# Machine-learning estimates

1. lithium nickel copper silicide LiNiCuSi in No. 216, (Si_Ni + Ni_Si) defect complex, charge: 0: ML-r2SCAN defect formation energy E_form of a closely spaced antisite pair 1.4 eV
2. zinc titanium zirconium nitride ZnTiZr2N4 in No. 74, (Zn_Zr + Zr_Zn) defect complex, charge: 0: ML-r2SCAN defect formation energy E_form of a closely spaced antisite pair 0.3 eV
3. yttrium ruthenium phosphide YRu2P2 in No. 139, (Ru_P + P_Ru) defect complex, charge: 0: ML-r2SCAN defect formation energy E_form of a closely spaced antisite pair 4.0 eV
4. intermetallic Mn3Pd in No. 223, (Pd_Mn + Mn_Pd) defect complex, charge: 0: ML-r2SCAN defect formation energy E_form of a closely spaced antisite pair 0.4 eV
5. Zn4Ni10SbP in No. 2, (Ni_Sb + Sb_Ni) defect complex, charge: 0: ML-r2SCAN defect formation energy E_form of a closely spaced antisite pair 1.2 eV
6. PtIn2 in Fm-3m, In and Pt on each other's sites, charge: 0: ML-r2SCAN defect formation energy E_form of a closely spaced antisite pair 2.7 eV
7. strontium tantalum oxide SrTa2O6 in No. 12, (Ta_Sr + Sr_Ta) defect complex, charge: 0: ML-r2SCAN defect formation energy E_form of a closely spaced antisite pair 5.0 eV
8. Ba2Cu2ZnO2P2 in No. 139, (Cu_Zn + Zn_Cu) defect complex, charge: 0: ML-r2SCAN defect formation energy E_form of a closely spaced antisite pair 0.5 eV
9. vanadium gallium carbide V2GaC in No. 194, one gallium and one vanadium atom with their lattice sites swapped, charge: 0: ML-r2SCAN defect formation energy E_form of a closely spaced antisite pair 3.5 eV
10. hafnium selenide Hf9Se2 in No. 55, (Se_Hf + Hf_Se) defect complex, charge: 0: ML-r2SCAN defect formation energy E_form of a closely spaced antisite pair 2.3 eV
11. calcium sulfide CaS in No. 225, (Ca_S + S_Ca) defect complex, charge: 0: ML-r²SCAN+rVV10 defect formation energy E_form of a closely spaced antisite pair 11.3 eV
12. vanadium hafnium aluminum nitride VHf2AlN2 in No. 194, one hafnium and one vanadium atom with their lattice sites swapped, charge: 0: ML-r2SCAN defect formation energy E_form of a closely spaced antisite pair 1.1 eV
13. nickel aluminum boride Ni20Al3B6 in No. 225, (Al_Ni + Ni_Al) defect complex, charge: 0: ML-r2SCAN defect formation energy E_form of a closely spaced antisite pair 0.9 eV
14. Ni2FeGe in Fm-3m, Ni and Fe on each other's sites, charge: 0: ML-r2SCAN defect formation energy E_form of a closely spaced antisite pair 0.1 eV
15. Pt3HgCd2 in P2/m, Hg and Pt on each other's sites, charge: 0: ML-r2SCAN defect formation energy E_form of a closely spaced antisite pair 0.4 eV
16. strontium copper germanide SrCu2Ge2 in No. 139, (Cu_Ge + Ge_Cu) defect complex, charge: 0: ML-r2SCAN defect formation energy E_form of a closely spaced antisite pair 1.0 eV
17. MoS4 in Cccm, S and Mo on each other's sites, charge: 0: ML-r2SCAN defect formation energy E_form of a closely spaced antisite pair 4.2 eV
18. Lu2AlAs3 in I-4m2, Al and Lu on each other's sites, charge: 0: ML-r²SCAN+rVV10 defect formation energy E_form of a closely spaced antisite pair 1.8 eV
19. cobalt iron aluminum sulfide CoFeAlS4 in No. 91, (Al_Fe + Fe_Al) defect complex, charge: 0: ML-r2SCAN defect formation energy E_form of a closely spaced antisite pair 0.0 eV
20. palladium sulfide Pd3S8 in No. 148, (Pd_S + S_Pd) defect complex, charge: 0: ML-r2SCAN defect formation energy E_form of a closely spaced antisite pair 1.7 eV
21. copper indium oxide CuIn8O8 in No. 225, (Cu_In + In_Cu) defect complex, charge: 0: ML-r2SCAN defect formation energy E_form of a closely spaced antisite pair 1.3 eV
22. Si11As4 in No. 115, (Si_As + As_Si) defect complex, charge: 0: ML-r2SCAN defect formation energy E_form of a closely spaced antisite pair 0.2 eV
23. SnBeAg2S4 in I-42m, No. 121, one silver and one beryllium atom with their lattice sites swapped, charge: 0: ML-r2SCAN defect formation energy E_form of a closely spaced antisite pair 0.4 eV
24. intermetallic Ba2Au5Bi3 in No. 72, (Au_Ba + Ba_Au) defect complex, charge: 0: ML-r2SCAN defect formation energy E_form of a closely spaced antisite pair 2.1 eV
25. SrPdIn in Pnma, In and Pd on each other's sites, charge: 0: ML-r2SCAN defect formation energy E_form of a closely spaced antisite pair 1.0 eV
26. intermetallic Cr2Be in No. 140, (Be_Cr + Cr_Be) defect complex, charge: 0: ML-r2SCAN defect formation energy E_form of a closely spaced antisite pair 1.3 eV
27. AgCdAsS3 in No. 9, (Ag_Cd + Cd_Ag) defect complex, charge: 0: ML-r2SCAN defect formation energy E_form of a closely spaced antisite pair 0.3 eV
28. ordered ZnTe0.5Se0.5 in No. 33, (Se_Zn + Zn_Se) defect complex, charge: 0: ML-r²SCAN+rVV10 defect formation energy E_form of a closely spaced antisite pair 5.4 eV
29. lithium calcium platinum antimonide LiCaPtSb in No. 12, (Li_Pt + Pt_Li) defect complex, charge: 0: ML-r²SCAN+rVV10 defect formation energy E_form of a closely spaced antisite pair 1.1 eV
30. GeRh4Se8 in No. 119, (Ge_Rh + Rh_Ge) defect complex, charge: 0: ML-r2SCAN defect formation energy E_form of a closely spaced antisite pair 1.7 eV
31. SrCa2Ga13Pt4 in Pm-3n, Ga and Sr on each other's sites, charge: 0: ML-r2SCAN defect formation energy E_form of a closely spaced antisite pair 2.0 eV
32. Tl2ThTe3 in C2/m, Te and Tl on each other's sites, charge: 0: ML-r2SCAN defect formation energy E_form of a closely spaced antisite pair 2.3 eV